Machine-learning estimates for real and hypothetical materials (not calculations):

BaNb2O6 in Pbcn by ML-HSE06 => estimated energy band gap 5.3 eV
NiPd4Ga3 in I4/mmm by ML-HSE06 => estimated energy band gap 0.0 eV
UTe2O7 in P-1 by ML-HSE06 => estimated energy band gap 3.8 eV
Li2Mn(OH)6 in R-3 by ML-HSE06 => estimated energy band gap 4.4 eV
CaLa2SnSe6 in C2/m by an ML model of an optimally tuned hybrid with spin-orbit coupling => estimated energy band gap 1.5 eV
HoAgTeS in P3m1 by an ML model of an optimally tuned hybrid with spin-orbit coupling (remark: 4f levels left out) => estimated energy band gap 2.3 eV
Sr(OH)F in P2_12_12_1 by ML-HSE06 => estimated energy band gap 6.7 eV
Zr4Te3SeO4 in P-1 by ML-GW (G₀W₀@r2SCAN) => estimated energy band gap 1.3 eV
Nb6Tc2Ag6OsPt3 in I-42d by ML-HSE06 => estimated energy band gap 0.0 eV
C14H16ZnN2O6 in P2_1/c by ML-HSE06 => estimated energy band gap 4.3 eV
KNaCdO2 in C2/c by ML-HSE06 => estimated energy band gap 2.4 eV
TaNb2Se2S4 in P3m1 by ML-HSE06 => estimated energy band gap 0.0 eV